# Output of a DFT surrogate for real and hypothetical materials (not first-principles results)

When Co_Ge in tetragonal BeCu2GeSe4 (space group No. 121) is calculated with ML-HSE06 hybrid DFT (remark: further charges may be stable), the donor ionization energy (1+/0) is 0.9 eV.